Within ML-DFT-r2SCAN, AgCu on amorphous ZrO2 (remark: a learned potential made the glass) is found to have an unrelaxed work of adhesion of 0.70 J m-2.
Pt3Ag deposited on amorphous ZrO2 was studied in ML-DFT-r2SCAN (remark: a learned potential made the glass), where its unrelaxed work of adhesion equals 1.21 J m-2.
Ti3Pb deposited on amorphous HfO2 was studied in ML-DFT-r2SCAN (remark: a learned potential made the glass), where its unrelaxed work of adhesion equals 2.26 J m-2.
Within ML-DFT-r2SCAN, Mn3W deposited on amorphous ZrO2 (remark: a learned potential made the glass) is found to have an unrelaxed work of adhesion of 3.02 J m-2.